Calculated results with some random noise added

With approximate HSE06, we obtain for a vacancy–N defect pair (V(O)–N(O)) in corundum (aluminum(III) oxide) (remark: at or just beyond a band edge in HSE06) a (-3/-1) defect level below the bottom of the conduction band of -0.1 eV.
Calculations on Al on Ti's site next to Mg on Ti's site in anatase TiO2 (space group I41/amd) with approximate HSE06 (remark: the host may rearrange around Al_Ti–Mg_Ti(0)) yield a (-3/0) defect level below the bottom of the conduction band of 2.52 eV.
With approximate HSE06, we obtain for Cl on Te's site next to a vacancy of Te in zinc-blende CdTe (space group F-43m) (remark: the host may rearrange around Cl_Te–v_Te(+1)) a (+1/+3) defect level below the bottom of the conduction band of 1 eV.
Calculations on a N–F defect pair (N(O)–F(O)) in cassiterite (tin(IV) oxide) with approximate HSE06 (remark: F_O–N_O(+6) can rearrange into a lower defect; F_O–N_O(+6) may not be converged; F_O–N_O(+5) may not be converged; the host may rearrange around F_O–N_O(+5); the host may rearrange around F_O–N_O(+6)) yield a (+5/+6) defect level below the bottom of the conduction band of 2.86 eV.
With approximate HSE06, we obtain for Be on Al's site next to a vacancy of As in zinc-blende AlAs (space group F-43m) (remark: the host may rearrange around Be_Al–v_As(-2)) a (-2/-1) defect level below the bottom of the conduction band of 0.09 eV.
With approximate HSE06, we obtain for In on Hf's site next to Ta on Hf's site in monoclinic HfO2 (space group P21/c) a (-2/-1) defect level below the bottom of the conduction band of 0.68 eV.
With approximate HSE06, we obtain for an Y–Y defect pair (Y(Zr)–Y(Zr)) in hafnium zirconate (space group Pc) (an ordered alloy) (remark: the host may rearrange around Y_Zr–Y_Zr(+1)) a (0/+1) defect level below the bottom of the conduction band of 5.33 eV.
With approximate HSE06, we obtain for Li on Al's site next to Sc on Al's site in wurtzite AlN (space group P63mc) a (-2/-1) defect level below the bottom of the conduction band of 3.94 eV.
Calculations on a vacancy–Sb defect pair (V(Ge)–Sb(Si)) in zinc-blende SiGe (space group F-43m) (an ordered alloy) with approximate HSE06 (remark: Sb_Si–v_Ge(-1) can rearrange into a lower defect; Sb_Si–v_Ge(-2) can rearrange into a lower defect; Sb_Si–v_Ge can rearrange into a lower defect) yield a (-2/-1) defect level below the bottom of the conduction band of -0.03 eV.
Calculations on Cu on Zn's site next to a vacancy of O in wurtzite ZnO (space group P63mc) with approximate HSE06 yield a (-1/+1) defect level below the bottom of the conduction band of 0.36 eV.
With approximate HSE06, we obtain for a vacancy–Ti defect pair (V(O)–Ti(Hf)) in zircon-type hafnium(IV) silicate (remark: some electrons of Ti_Hf–v_O(-3) may be the host's own) a (-3/-2) defect level below the bottom of the conduction band of 0.22 eV.
Calculations on a vacancy–Ge defect pair (V(Si)–Ge(Si)) in quartz (silicon(IV) oxide) (space group P3_221) with approximate HSE06 (remark: Ge_Si–v_Si(-1) may not be converged; Ge_Si–v_Si can rearrange into a lower defect) yield a (-1/0) defect level below the bottom of the conduction band of 4.19 eV.
With approximate HSE06, we obtain for a Cl–Al defect pair (Cl(C)–Al(Si)) in 4H-carborundum (space group P6_3mc) a (-2/-1) defect level below the bottom of the conduction band of 0.35 eV.
With approximate HSE06, we obtain for a Sn–N defect pair (Sn(C)–N(C)) in carbon (space group Fd-3m) a (-1/0) defect level below the bottom of the conduction band of 1.39 eV.
With approximate HSE06, we obtain for a vacancy of B next to a vacancy of N in h-BN (space group P63/mmc) (remark: the host may rearrange around v_B–v_N(+1)) a (0/+1) defect level below the bottom of the conduction band of 4.98 eV.
With approximate HSE06, we obtain for a Sn–C defect pair (Sn(In)–C(O)) in cubic diindium trioxide (remark: at or just beyond a band edge in HSE06) a (-1/0) defect level below the bottom of the conduction band of -0.11 eV.
Calculations on a vacancy–Hf defect pair (V(O)–Hf(In)) in indium gallium zinc oxide (space group P2/m) (an ordered alloy) with approximate HSE06 yield a (+1/+3) defect level below the bottom of the conduction band of 0.58 eV.